Task: estimate the ML-r2SCAN with hybrid band edges result for a film of a-Y₀.₆Dy₀.₄O₁.₂₉N₀.₁₄ on 4H-SiC (remark: a learned potential made the glass; this method failed a lab check; 4f levels left out).
Answer: conduction-band offset ΔEc (Y₀.₆Dy₀.₄O₁.₂₉N₀.₁₄ relative to 4H-SiC) -0.09 eV

Task: estimate the ML-r2SCAN with hybrid band edges result for a film of a-Zr₀.₇Dy₀.₃O₁.₈₅ on ML WS₂ (remark: a learned potential made the glass; this method failed a lab check; 4f levels left out).
Answer: conduction-band offset ΔEc (Zr₀.₇Dy₀.₃O₁.₈₅ relative to WS₂) 2.09 eV

Q: What does ML-r2SCAN with hybrid band edges give for a film of a-Si₂La₂O₇ on SiGe₃ (remark: a learned potential made the glass; this method failed a lab check)?
A: The conduction-band offset ΔEc (Si₂La₂O₇ relative to SiGe₃) is 3.19 eV.

Q: What does ML-r2SCAN with hybrid band edges give for a film of a-Al₀.₉In₀.₁O₁.₂₉N₀.₁₄ on 4H-SiC (remark: a learned potential made the glass; this method failed a lab check)?
A: The conduction-band offset ΔEc (Al₀.₉In₀.₁O₁.₂₉N₀.₁₄ relative to 4H-SiC) is -0.11 eV.

Task: estimate the ML-r2SCAN with hybrid band edges result for a film of a-Hf₀.₆Zn₀.₄O₀.₉₇N₀.₄₂ on Si (remark: a learned potential made the glass; this method failed a lab check).
Answer: conduction-band offset ΔEc (Hf₀.₆Zn₀.₄O₀.₉₇N₀.₄₂ relative to Si) 0.77 eV

Q: What does ML-r2SCAN with hybrid band edges give for a film of a-Cu₀.₆Ni₀.₄O on GaN (remark: a learned potential made the glass; this method failed a lab check)?
A: The conduction-band offset ΔEc (Cu₀.₆Ni₀.₄O₁ relative to GaN) is 0.44 eV.

Task: estimate the ML-r2SCAN with hybrid band edges result for amorphous Ga0.6Ta0.4O1.9 on InSb (remark: a learned potential made the glass; this method failed a lab check).
Answer: conduction-band offset ΔEc (Ga₀.₆Ta₀.₄O₁.₉ relative to InSb) 2.46 eV

Task: estimate the ML-r2SCAN with hybrid band edges result for a film of a-Zr₀.₈Sr₀.₂O₁.₁N₀.₄₇ on 4H-SiC (remark: a learned potential made the glass; this method failed a lab check).
Answer: conduction-band offset ΔEc (Zr₀.₈Sr₀.₂O₁.₁N₀.₄₇ relative to 4H-SiC) -0.10 eV

Task: estimate the ML-r2SCAN with hybrid band edges result for a film of a-Dy₀.₈Hf₀.₂O₁.₆ on GaAs (remark: a learned potential made the glass; this method failed a lab check; 4f levels left out).
Answer: conduction-band offset ΔEc (Dy₀.₈Hf₀.₂O₁.₆ relative to GaAs) 1.85 eV

Task: estimate the ML-r2SCAN with hybrid band edges result for a film of a-SnO₁.₂₂N₀.₅₂ on GaN (remark: a learned potential made the glass; this method failed a lab check).
Answer: conduction-band offset ΔEc (Sn₁O₁.₂₂N₀.₅₂ relative to GaN) -0.75 eV

Q: What does ML-r2SCAN with hybrid band edges give for a film of a-Y₀.₇Hf₀.₃O₁.₄₁N₀.₁₆ on GaN (remark: a learned potential made the glass; this method failed a lab check)?
A: The conduction-band offset ΔEc (Y₀.₇Hf₀.₃O₁.₄₁N₀.₁₆ relative to GaN) is 1.45 eV.

Q: What does ML-r2SCAN with hybrid band edges give for a film of a-Si₀.₈Nb₀.₂O₂.₁ on Ge (remark: a learned potential made the glass; this method failed a lab check)?
A: The conduction-band offset ΔEc (Si₀.₈Nb₀.₂O₂.₁ relative to Ge) is 2.68 eV.

Q: What does ML-r2SCAN with hybrid band edges give for amorphous Sc0.7Y0.3O1.5 on Si (remark: a learned potential made the glass; this method failed a lab check)?
A: The conduction-band offset ΔEc (Sc₀.₇Y₀.₃O₁.₅ relative to Si) is 1.67 eV.

Task: estimate the ML-r2SCAN with hybrid band edges result for a film of a-Hf₀.₆Sm₀.₄O₁.₅₄N₀.₁₇ on GaN (remark: a learned potential made the glass; this method failed a lab check; 4f levels left out).
Answer: conduction-band offset ΔEc (Hf₀.₆Sm₀.₄O₁.₅₄N₀.₁₇ relative to GaN) 1.56 eV

Task: estimate the ML-r2SCAN with hybrid band edges result for a film of a-Y₀.₈Al₀.₂O₁.₂₉N₀.₁₄ on 4H-SiC (remark: a learned potential made the glass; this method failed a lab check).
Answer: conduction-band offset ΔEc (Y₀.₈Al₀.₂O₁.₂₉N₀.₁₄ relative to 4H-SiC) 0.24 eV

Task: estimate the ML-r2SCAN with hybrid band edges result for a film of a-YO₁.₂₉N₀.₁₄ on GaN (remark: a learned potential made the glass; this method failed a lab check).
Answer: conduction-band offset ΔEc (Y₁O₁.₂₉N₀.₁₄ relative to GaN) 1.22 eV

Q: What does ML-r2SCAN with hybrid band edges give for a film of a-Tb₀.₇Ba₀.₃O₀.₈₂P₀.₃₅ on GaN (remark: a learned potential made the glass; this method failed a lab check; 4f levels left out)?
A: The conduction-band offset ΔEc (Tb₀.₇Ba₀.₃O₀.₈₂P₀.₃₅ relative to GaN) is 0.89 eV.

Q: What does ML-r2SCAN with hybrid band edges give for amorphous Si0.8Ho0.2O1.9 on In2AsP (remark: a learned potential made the glass; this method failed a lab check; 4f levels left out)?
A: The conduction-band offset ΔEc (Si₀.₈Ho₀.₂O₁.₉ relative to In₂AsP) is 4.32 eV.

Task: estimate the ML-r2SCAN with hybrid band edges result for a film of a-Ta₀.₉In₀.₁O₂.₄ on ML MoS₂ (remark: a learned potential made the glass; this method failed a lab check).
Answer: conduction-band offset ΔEc (Ta₀.₉In₀.₁O₂.₄ relative to MoS₂) 1.12 eV

Q: What does ML-r2SCAN with hybrid band edges give for a film of a-Al₀.₆La₀.₄O₁.₅ on Ge (remark: a learned potential made the glass; this method failed a lab check)?
A: The conduction-band offset ΔEc (Al₀.₆La₀.₄O₁.₅ relative to Ge) is 2.96 eV.

Q: What does ML-r2SCAN with hybrid band edges give for a film of a-Y₀.₈Zr₀.₂O₁.₆ on ML WSe₂ (remark: a learned potential made the glass; this method failed a lab check)?
A: The conduction-band offset ΔEc (Y₀.₈Zr₀.₂O₁.₆ relative to WSe₂) is 2.60 eV.

Task: estimate the ML-r2SCAN with hybrid band edges result for amorphous Ca0.8Si0.2O1.2 on Ge (remark: a learned potential made the glass; this method failed a lab check).
Answer: conduction-band offset ΔEc (Ca₀.₈Si₀.₂O₁.₂ relative to Ge) 2.62 eV

Task: estimate the ML-r2SCAN with hybrid band edges result for a film of a-Hf₀.₈Si₀.₂O₁.₇₁N₀.₁₉ on GaN (remark: a learned potential made the glass; this method failed a lab check).
Answer: conduction-band offset ΔEc (Hf₀.₈Si₀.₂O₁.₇₁N₀.₁₉ relative to GaN) 2.01 eV

Q: What does ML-r2SCAN with hybrid band edges give for amorphous Al0.9Sn0.1O0.94N0.4 on Si3Ge (remark: a learned potential made the glass; this method failed a lab check)?
A: The conduction-band offset ΔEc (Al₀.₉Sn₀.₁O₀.₉₄N₀.₄ relative to Si₃Ge) is 0.77 eV.